Approximate values: calculated results with some random noise added.

Checked the approximate r²SCAN+rVV10 with HSE06 band edges valence band offset of the bottom layer with respect to the top layer for a PdS2/HfSSe van der Waals heterostructure (remark: this method failed a lab check: barrier for holes) and got -0.1 eV.
In this work, the valence band offset of the bottom layer with respect to the top layer for a MoSi2N4/PtSSe van der Waals heterostructure (remark: this method failed a lab check: barrier for holes) at the approximate r²SCAN+rVV10 with HSE06 band edges level is 0.1 eV.
For a PtSeS/WTeSe van der Waals heterostructure (remark: this method failed a lab check: barrier for holes), the approximate r²SCAN+rVV10 with HSE06 band edges valence band offset of the bottom layer with respect to the top layer is 1.38 eV.
For reference, the approximate r²SCAN+rVV10 with HSE06 band edges valence band offset of the bottom layer with respect to the top layer for a BN/PbI2 van der Waals heterostructure (remark: this method failed a lab check: barrier for holes) is -0.27 eV.
[approximate r²SCAN+rVV10 with HSE06 band edges] The valence band offset of the bottom layer with respect to the top layer for a BiOCl/HfNBr van der Waals heterostructure (remark: this method failed a lab check: barrier for holes) is 1.16 eV.
